Estimated by a model fitted to DFT

Compound & Method & Remark & Interfacial work of separation [J m⁻²] \\
\hline
TiN(001)–Pd$_2$Si(10−11) interface & ML-predicted r²SCAN+rVV10 & this method has passed no lab check, and failed one on pairs that react & 1.59 \\
Y$_6$WO$_{12}$(10-11) [R-3] on CuAlS$_2$(110) [I-42d] & ML-predicted r²SCAN+rVV10 & - & 1.52 \\
Fd-3m HfW2(111) on R-3c Al2O3(0001) & ML-predicted r²SCAN+rVV10 & this method failed a lab check: work of separation & 2.57 \\
Tc(10-10) [P6$_3$/mmc] on InSiTe$_3$(0001) [P-31m] & ML-predicted r²SCAN+rVV10 & this method failed a lab check: work of separation & 1.86 \\
I-43d Cu15Si4(100) on Fm-3m LaSe(100) & ML-predicted r²SCAN+rVV10 & - & 1.78 \\
Aem2 Ta3S2(010) on Pnnm Pd2B(110) & ML-predicted r²SCAN+rVV10 & - & 0.92 \\
Fd-3m C(100) on F-43m BN(110) & ML-predicted r²SCAN+rVV10 & - & 3.71 \\
P42/nmc Nb4O5(100) on I-42d CuAlSe2(110) & ML-predicted r²SCAN+rVV10 & this method failed a lab check: work of separation & 1.83 \\
Ti$_2$O$_3$(11-20) [R-3c] on La(0001) [P6$_3$/mmc] & ML-predicted r²SCAN+rVV10 & - & 1.89 \\
I4/mmm Ba2PbO4(110) on I4/mmm Ca4P2O(001) & ML-predicted r²SCAN+rVV10 & - & 1.19 \\
NdS(100) [Fm-3m] on CsBr(100) [Pm-3m] & ML-predicted r²SCAN+rVV10 & this method failed a lab check: work of separation & 0.26 \\
Fm-3m Rh(100) on Pnma CoB(001) & ML-predicted r²SCAN+rVV10 & - & 5.24 \\
Li(110) on YTaO4(010) (M′-fergusonite structure) & ML-predicted r²SCAN+rVV10 & this method failed a lab check: a work of adhesion's change between two substrates & 1.18 \\
LaRh(010) [Cmcm] on Mo$_3$Te$_4$(01-12) [R-3] & ML-predicted r²SCAN+rVV10 & - & 1.17 \\
WN(10-10) [P-6m2] on Cu$_2$CdSnS$_4$(001) [I-42m] & ML-predicted r²SCAN+rVV10 & this method failed a lab check: work of separation & 0.63 \\
Mo$_2$GaC(0001) [P6$_3$/mmc] on Ni$_2$In$_3$(0001) [P-3m1] & ML-predicted r²SCAN+rVV10 & - & 3.14 \\
MgTe$_2$(110) [Pa-3] on P$_2$O$_5$(100) [Pnma] & ML-predicted r²SCAN+rVV10 & - & 0.57 \\
ScPt(110) [Pm-3m] on TaNi$_2$(112) [I4/mmm] & ML-predicted r²SCAN+rVV10 & - & 3.45 \\
MoC(10-10) [P-6m2] on SrCuAs(10-12) [P6$_3$/mmc] & ML-predicted r²SCAN+rVV10 & this method failed a lab check: work of separation & 2.26 \\
P63/mmc Ti2AlC(0001) on P-3m1 MgBe2N2(0001) & ML-predicted r²SCAN+rVV10 & this method failed a lab check: work of separation & 3.25 \\
CrSBr(001) [Pmmn] on SnO$_2$(110) [P4$_2$/mnm] & ML-predicted r²SCAN+rVV10 & - & 0.26 \\
I4/mcm Ta2Ni(110) on Fm-3m Al(111) & ML-predicted r²SCAN+rVV10 & - & 5.17 \\
TiB(210) [Pnma] on KCl(100) [Fm-3m] & ML-predicted r²SCAN+rVV10 & this method failed a lab check: work of separation & 0.73 \\
Pm-3m NiAl(110) on F-43m GaSb(110) & ML-predicted r²SCAN+rVV10 & this method failed a lab check: work of separation & 1.4 \\
P63/mmc Be(10-10) on Fm-3m Cu(100) & ML-predicted r²SCAN+rVV10 & - & 3.48 \\
Pnma CoB(110) on Pnma SrZrO3(010) & ML-predicted r²SCAN+rVV10 & this method failed a lab check: work of separation & 2.34 \\
NiAl(111) [Pm-3m] on CaAgP(10-10) [P-62m] & ML-predicted r²SCAN+rVV10 & this method failed a lab check: work of separation & 2.98 \\
Sr$_2$NI(11-20) [R-3m] on CeO$_2$(111) [Fm-3m] & ML-predicted r²SCAN+rVV10 & - & 0.74 \\
Zr$_2$InN(0001) [P6$_3$/mmc] on Mg$_2$Si(111) [Fm-3m] & ML-predicted r²SCAN+rVV10 & this method failed a lab check: work of separation & 2.09 \\
InTe(111) [Fm-3m] on Sb(0001) [R-3m] & ML-predicted r²SCAN+rVV10 & - & 0.74 \\
Nb(110) [Im-3m] on ZnGa$_2$O$_4$(100) [Fd-3m] & ML-predicted r²SCAN+rVV10 & this method failed a lab check: work of separation & 3.52 \\
IrSi(011) [Pnma] on SrSiO$_3$(11-1) [C2/c] & ML-predicted r²SCAN+rVV10 & this method failed a lab check: work of separation & 0.88 \\